Read every value below as a machine-learned estimate of what the stated method would give, not as a calculation or measurement. Some random noise has been added.

What does ML-predicted HSE06 give for the interstitial binding energy (relative to the existing neutral cluster and a distant neutral interstitial, positive if bound) of the Pd interstitial trapped by a vacant site bordered by two As in substitutional positions in Ge (Fd-3m)? about 3.03 eV.
At the ML-predicted HSE06 level, the pair binding energy (energy of the isolated neutral defects minus that of the neutral pair) for the nearest-neighbour configuration of the Fe interstitial and Co occupying one Si site in SiGe, ordered as zinc blende (the real alloy is random) is 1.61 eV.
For W substituting for Al paired with the Bi-on-La substitution at nearest-neighbour distance in LaAlO3, the neutral binding energy (referenced to the two isolated neutral defects, positive if pairing is favoured) expected from ML-predicted HSE06 is about 0.8 eV.
For the neutral binding energy (referenced to the two isolated neutral defects, positive if pairing is favoured) for interstitial Zr with Cl at a site normally held by Te as its nearest neighbour in zinc-blende CdTe, the ML-predicted HSE06 value is 0.7 eV.
The ML-predicted HSE06 number for the interstitial-to-cluster binding energy of the vacancy-dopant cluster AsV in germanium with an interstitial F atom attached (remark: all defects neutral) is 2.19 eV.
The relaxed separation work for an interface holding 8.8 atoms of B per square nanometre between Fe(110) and Pt-ended PtCoO2(0001) (delafossite structure) (remark: not checked against measurements), according to ML-predicted r2SCAN, is 4.9 J/m².
Note that the ML-predicted HSE06 complex binding energy (sum of the two neutral formation energies minus that of the neutral pair) for Sb at a site normally held by As as a nearest neighbour of one Ga atom in place of a host Al atom in AlAs (F-43m) is 0.60 eV.
Next is Co substituting for Ga immediately neighbouring Cd on the Ga sublattice in wurtzite GaN, where ML-predicted HSE06 puts the binding energy (energy released when two neutral defects form a neutral pair) at about 1.3 eV.
ML-predicted r2SCAN predicts the segregation energy per atom (most stable interface position minus a position inside the semiconductor) for the Y/Si(111) heterointerface hosting Cu at an interstitial site (remark: an idealized interface) to be about -2.1 eV.
Q: What is the ML-predicted HSE06 neutral-state binding energy for vanadium occupying one Ge site with an interstitial N atom as its nearest neighbour in SiGe (F-43m)? A: 2.84 eV.
ML-predicted HSE06 | the defect in silicon made by adding one vanadium atom in an interstitial position to a vacancy decorated with three Te on adjacent substitutional sites | interstitial trapping energy (energy before capture minus energy after, neutral charge states throughout) | 1.3 eV
